Within ML-DFT-r2SCAN, AgScMo₂O₈ (silver scandium molybdenum oxide) in P-3m1 is found to have an electron effective mass m* of 1.77 m_0. C₁₄H₁₆N₂ in P2₁/c was studied in ML-r2SCAN+rVV10, where its electron effective mass m* equals 3.8 m_0. Li₂NiMn₃O₈ (lithium nickel manganese oxide) in R-3m was studied in ML-r2SCAN+U, where its electron effective mass m* equals 1.54 m_0. Within ML-r2SCAN+rVV10, C4H14Br4N2Pb in P-1 is found to have an electron effective mass m* of 0.51 m_0. Within ML-r2SCAN+rVV10, InMgF2Cl in Imm2 is found to have an electron effective mass m* of 0.57 m_0. TlMnBr3 in P63cm was studied in ML-r2SCAN+U+rVV10, where its electron effective mass m* equals 2.32 m_0. Within ML-r2SCAN+rVV10, Ba3B2S6 in C2/c is found to have an electron effective mass m* of 1.44 m_0. K₂CaSn₃S₈ (potassium calcium tin sulfide) in P2₁2₁2₁ was studied in ML-r2SCAN+rVV10, where its electron effective mass m* equals 0.49 m_0. Within ML-DFT-r2SCAN, LiAlB₂O₅ in C2/c is found to have an electron effective mass m* of 0.62 m_0. Within ML-DFT-r2SCAN, La₂(BO₃)(OH) in P2₁ is found to have an electron effective mass m* of 3.5 m_0. Within ML-r2SCAN+rVV10, C7H12O4 in C2 is found to have an electron effective mass m* of 5.3 m_0. Within ML-DFT-r2SCAN, Ta₄Ir₅Sb₅ (tantalum iridium antimonide) in I-4 is found to have an electron effective mass m* of 0.59 m_0. Within ML-r2SCAN+rVV10, Y₂CuInTe₄ (yttrium copper indium telluride) in Cmcm is found to have an electron effective mass m* of 0.51 m_0. Within ML-DFT-r2SCAN, CdIn₄As₆Se₆ in P-43m is found to have an electron effective mass m* of 0.188 m_0. Within ML-DFT-r2SCAN, Ac(CO₂)F in Cmcm is found to have an electron effective mass m* of 2.24 m_0. Within ML-DFT-r2SCAN, Cu₅GaGe₅BO₁₈ in P1 is found to have an electron effective mass m* of 13.7 m_0.